Estimates, from a fitted model

ML-estimated elastic constant C44 [gigapascals]
Rh2Fe3 is 100
FeIn3 is 61
ScCu5 is 52
Fe0.9Ni0.1 is 110
Na2EuCl4 is 12
PbMg0.37Nb0.63O3 is 69
SnSiS4 is 19
CaAl3 [Pm-3m] is 47
cubic perovskite CsZnF3 is 36
CsYP2O7 is 24
CuPd4 is 80
RbF0.22Br0.78 is 5.2
Y5Co3 is 19
NbNiW is 100
CdLiF3 is 26
Cd0.86Au0.14 is 20
Ba2Nb2O7 is 35
MnBrF is 12
CrGaO3 is 100
SrV3FeSnO12 is 36
TiNbPd is 55
ZnH2 is 14
Mn0.05Nb0.95N0.98 [Fm-3m] is 110
CoTe is 44